an ML model of a dielectric-dependent hybrid + SOC predicts that the junction between PbHfO3 and BaTiO3 (substrate: BiGa0.75Sc0.25O3(001)) (remark: this method failed a lab check) has a conduction-band offset (BaTiO3 minus PbHfO3) of -0.63 eV.
an ML model of a dielectric-dependent hybrid + SOC gives the junction between Sr0.5Pb0.5TiO3 and BiGaO3 (substrate: PrScO3(001)) (remark: this method failed a lab check) a conduction-band offset (BiGaO3 minus Sr0.5Pb0.5TiO3) of 0.35 eV.